Estimates, from a fitted model

# ML-estimated energy gap [electron volts]; ML-estimated thermal conductivity κ [W/(m K)]
Cs3Er3S16P4: 3.1, 0.91
K2NaYI6: 3.7, 0.55
Pnma Sr2CS4: 3.5, 1.44
Mn0.6Zn0.4SiN2: 3.7, 9.4
Rb2Ca2Cu2Ge3O11: 2.8, 2.60
TlSbSe3: 1.1, 0.56
Bi8SbAuCl9: 1.2, 0.370
Cs2Zn3Se4: 3.2, 0.85
Mn3CoSb2O9: 2.4, 3.77
Yb0.95Cr0.05S: 1.0, 2.86
Al2Na2Bi2S3Cl8: 2.5, 0.61
MgZn3Te3.98S0.02: 2.4, 4.04
GeS0.08Se0.92: 1.2, 1.43
Pr2Pt2O7: 1.5, 4.98
Ba2FeBiSe5: 0.71, 0.71
I-4 GeCd2Se3.8S0.2: 1.9, 1.18
Ba0.41Hg0.59Se: 1.5, 0.428
BaGa2SiSe6: 2.8, 0.65
Sb1.98Ni0.02S3: 1.7, 1.18
Pmmn CrSCl: 1.7, 7.3
V2Cu4Bi2WO15: 2.0, 1.38
CrSiS3: 1.6, 2.78
PrAgS2: 2.1, 1.02
NaAg2PO4: 3.1, 1.08
HfDy2O5: 5.1, 4.26
EuZrSe2.76O0.24: 1.0, 0.92
YbLiS2: 2.7, 2.70
AlSiBe4: 0.9, 29.6
Fm-3m Sn0.88Ge0.12Se: 0.42, 1.01
Y3AlSe6: 2.3, 1.19
P21/c EuBr2: 3.5, 0.95
Y1.88In0.12O3: 5.6, 6.8